Output of a DFT surrogate for real and hypothetical materials.

According to ML-r²SCAN, Y2CaZn6 (space group #12) has a product of resistivity and electron mean free path along the least favourable axis of 22.3 ×10⁻¹⁶ Ω m². According to ML-r²SCAN, SrAuZn (space group #194) has a product of resistivity and electron mean free path along the least favourable axis of 16.2 ×10⁻¹⁶ Ω m². At the ML-r²SCAN level, V21Zn4IrRu14C7 (space group #8) shows a product of resistivity and electron mean free path along the least favourable axis of 43.8 ×10⁻¹⁶ Ω m². At the ML-r2SCAN+rVV10 level, CaBiF (space group #161) shows a product of resistivity and electron mean free path along the least favourable axis of 361 ×10⁻¹⁶ Ω m². According to ML-r²SCAN, Sc4ZnGe8Ir6Pd2Au3 (space group P-3m1) has a product of resistivity and electron mean free path along the least favourable axis of 38.5 ×10⁻¹⁶ Ω m². According to ML-r²SCAN, Ru3Si (space group #17) has a product of resistivity and electron mean free path along the least favourable axis of 22.0 ×10⁻¹⁶ Ω m². At the ML-r²SCAN level, SrCu4Au8 (space group #139) shows a product of resistivity and electron mean free path along the least favourable axis of 17.5 ×10⁻¹⁶ Ω m². According to ML-r²SCAN, Ni3B (space group Imm2) has a product of resistivity and electron mean free path along the least favourable axis of 12.1 ×10⁻¹⁶ Ω m². According to ML-r²SCAN, SrPt3Ga4 (space group #123) has a product of resistivity and electron mean free path along the least favourable axis of 19.6 ×10⁻¹⁶ Ω m². At the ML-r²SCAN level, Y6Th2Al4Ni3Pt3Au12 (space group P1) shows a product of resistivity and electron mean free path along the least favourable axis of 37.0 ×10⁻¹⁶ Ω m². According to ML-r²SCAN, Sc10In2Ag45Sn3 (space group #13) has a product of resistivity and electron mean free path along the least favourable axis of 29.4 ×10⁻¹⁶ Ω m². At the ML-r²SCAN level, Au2AgGa (space group #51) shows a product of resistivity and electron mean free path along the least favourable axis of 14.4 ×10⁻¹⁶ Ω m². At the ML-r²SCAN level, Ba4Zn3Co28AgRu (space group #156) shows a product of resistivity and electron mean free path along the least favourable axis of 48.7 ×10⁻¹⁶ Ω m². According to ML-r²SCAN, CaPt2GaGe (space group #8) has a product of resistivity and electron mean free path along the least favourable axis of 22.8 ×10⁻¹⁶ Ω m². According to ML-r²SCAN, NiMn4Pd5 (space group Pmmm) has a product of resistivity and electron mean free path along the least favourable axis of 33.2 ×10⁻¹⁶ Ω m². At the ML-r2SCAN+rVV10 level, Sc6Bi5Se (space group #12) shows a product of resistivity and electron mean free path along the least favourable axis of 38.0 ×10⁻¹⁶ Ω m². According to ML-r²SCAN, Lu2Cr17N3 (space group #166) has a product of resistivity and electron mean free path along the least favourable axis of 99 ×10⁻¹⁶ Ω m². According to ML-r²SCAN, Sc3AgGe2MoPd (space group #156) has a product of resistivity and electron mean free path along the least favourable axis of 64 ×10⁻¹⁶ Ω m². At the ML-r²SCAN level, MnIrAs2 (space group #31) shows a product of resistivity and electron mean free path along the least favourable axis of 27.4 ×10⁻¹⁶ Ω m². At the ML-r²SCAN level, SrMg7Zn5 (space group #44) shows a product of resistivity and electron mean free path along the least favourable axis of 20.2 ×10⁻¹⁶ Ω m². At the ML-r²SCAN level, Y9Mg4Ir (space group #194) shows a product of resistivity and electron mean free path along the least favourable axis of 48.8 ×10⁻¹⁶ Ω m². According to ML-r²SCAN, Ti6VSb (space group #166) has a product of resistivity and electron mean free path along the least favourable axis of 33.2 ×10⁻¹⁶ Ω m². According to ML-r²SCAN, BaYIn2 (space group #123) has a product of resistivity and electron mean free path along the least favourable axis of 28.4 ×10⁻¹⁶ Ω m². At the ML-r²SCAN level, Sc4IrAl3 (space group #123) shows a product of resistivity and electron mean free path along the least favourable axis of 32.9 ×10⁻¹⁶ Ω m².